Estimates for ideal, clean interfaces

cubic LaMg3(100) grown on orthorhombic Ti9Se2(100) | ML-predicted r²SCAN+rVV10 | work of separation: 2.25 J/m^2